Surrogate-model predictions

Q: What does estimated DFT-HSE06 give for Nb on Hf's site next to Se on O's site in monoclinic HfO2 (P21/c)?
A: The complex binding energy for neutral defects (positive means attraction) is 0.41 eV.

Q: What does surrogate DFT-HSE06 give for Mg migration by the vacancy mechanism in SiC (P63mc) (4H, on Si's site, paired with a vacancy of Si, charge -2)?
A: The migration barrier is 3.95 eV.